Every entry in this file is a machine-learned estimate of what the listed functional would return, not a calculated or measured result. Some random noise has been added.

In ML-estimated r2SCAN, the impurity-modified work of separation associated with the Re(0001)-on-TiO2(101) (rutile structure) interface carrying Cr at a dose of 3.0e14 cm^-2 (remark: not checked against measurements) is 1.95 J/m2.
Method: ML-estimated r2SCAN; property: relaxed adhesion energy (work per area to split the interface, minimized over which surface keeps the impurity); structure: Cu(111) in contact with Ti-ended Ti2SC(0001) (211 MAX structure) across an interface containing 11.3 atoms/nm² of S (remark: not checked against measurements); value: 1.2 J/m2.
Evaluating the segregation energy (negative when the best interface site is more stable than a site inside the semiconductor) for one Al atom in place of a host Si atom placed at the Be (hcp)-on-Si(110) interface (remark: an idealized interface) with ML-estimated r2SCAN gives about -1.87 eV.
For Pt(111) in contact with CaF2(111) (fluorite structure) across an interface containing P at a coverage of 0.62 ML (remark: not checked against measurements), we find the ML-estimated r2SCAN relaxed film-substrate work of separation to be 0.08 J/m2.
Method: ML-estimated HSE06; property: pair binding energy (energy of the isolated neutral defects minus that of the neutral pair); structure: an extra Mo atom between lattice sites in the first coordination shell of H substituting for O in rutile SnO2; value: 1.8 eV.
With the ML-estimated HSE06 functional, the stepwise interstitial binding energy for a monovacancy with four P substituted in its first shell in Si with an interstitial Ta atom attached (remark: all defects neutral) works out to 1.6 eV.
Within ML-estimated HSE06, the pairwise binding energy for a pair of adjacent defects in SiGe (F-43m) comprising O on the Ge sublattice and N at an interstitial site (remark: all defects neutral) comes to 3.06 eV.
We consider interstitial O where Hf5Si3 (Mn5Si3 type) meets SiGe(110) (remark: an idealized interface), for which the ML-estimated r2SCAN segregation energy (energy change on moving the dopant from inside the semiconductor to its most stable interface site) is -1.06 eV.
The value we adopt for the ML-estimated r2SCAN interface segregation energy (referenced to the dopant inside the semiconductor, negative if the best interface site attracts it) of an extra Ti atom between lattice sites at the junction of Pt3In and Si(110) (remark: an idealized interface) is about -2.3 eV.
The table lists the ML-estimated r2SCAN segregation energy (final minus initial energy as the dopant leaves the semiconductor interior for the best interface site) for P occupying one Si site at the plane of contact between NiAs and SiGe(001) (remark: an idealized interface) as -1.2 eV.
Evaluating the segregation energy (best interface site versus semiconductor bulk, negative values favour pile-up) for the Mg-on-Si substitution at the ScNiGa2/Si(001) interface (remark: an idealized interface) with ML-estimated r2SCAN gives -2.86 eV.
